Estimates for ideal, clean interfaces

With ML-predicted r2SCAN+rVV10, we obtain for KHgF3(100) [Pm-3m] on a ScNiSb(100) [F-43m] substrate a work of separation per unit area of 3.01 J m-2.

With ML-predicted r2SCAN+rVV10, we obtain for TiAl-ended Ti3AlN(111) covered by Na(110) (remark: this method has passed no lab check, and failed one on pairs that react) an interface separation energy of 1.23 J m-2.

Calculations on PtSi(100) [Pnma] on a VTc(110) [Pm-3m] substrate with ML-predicted r2SCAN+rVV10 yield a work of separation per unit area of 3.97 J m-2.

With ML-predicted r2SCAN+rVV10, we obtain for NbSi2(0001) [P6_222] on a WC(10-10) [P-6m2] substrate a work of separation per unit area of 4.02 J m-2.

With ML-predicted r2SCAN+rVV10, we obtain for NbIr3(110) [Pm-3m] on a FePt(001) [P4/mmm] substrate a work of separation per unit area of 5.43 J m-2.

Calculations on I41/a CaWO4(112) on P4/nmm TmOI(001) with ML-predicted r2SCAN+rVV10 yield a work of separation per unit area of 0.24 J m-2.

With ML-predicted r2SCAN+rVV10, we obtain for CrO2(100) [P4_2/mnm] on a Ni3C(10-14) [R-3c] substrate a work of separation per unit area of 2.47 J m-2.

Calculations on Pt2Si(101) [I4/mmm] on an Ag2O(100) [Pn-3m] substrate with ML-predicted r2SCAN+rVV10 (remark: this method failed a lab check: work of separation) yield a work of separation per unit area of 2.01 J m-2.

Calculations on La2O3(0001) [P-3m1] on a CaMg2Bi2(0001) [P-3m1] substrate with ML-predicted r2SCAN+rVV10 yield a work of separation per unit area of 1.2 J m-2.

Calculations on Fd-3m LaNi2(110) on P63/mmc Ti2GaN(0001) with ML-predicted r2SCAN+rVV10 yield a work of separation per unit area of 3.79 J m-2.

With ML-predicted r2SCAN+rVV10, we obtain for TaNi3(010) [Pmmn] on a CdTe(110) [F-43m] substrate (remark: this method failed a lab check: work of separation) a work of separation per unit area of 2.08 J m-2.

With ML-predicted r2SCAN+rVV10, we obtain for Ag(111) [Fm-3m] on a Pd16S7(110) [I-43m] substrate a work of separation per unit area of 2.2 J m-2.

Calculations on Ti(0001) [P6_3/mmc] on an YbSi2(10-11) [P6/mmm] substrate with ML-predicted r2SCAN+rVV10 yield a work of separation per unit area of 3.32 J m-2.

With ML-predicted r2SCAN+rVV10, we obtain for Nb3Se4(10-10) [P6_3/m] on a Pd3B(110) [Pnma] substrate a work of separation per unit area of 1.73 J m-2.

With ML-predicted r2SCAN+rVV10, we obtain for Y2C3(100) [I-43d] on a RuAl(100) [Pm-3m] substrate a work of separation per unit area of 3.55 J m-2.

With ML-predicted r2SCAN+rVV10, we obtain for TaN(10-10) [P-62m] on a TaNi3(001) [Pmmn] substrate a work of separation per unit area of 4.28 J m-2.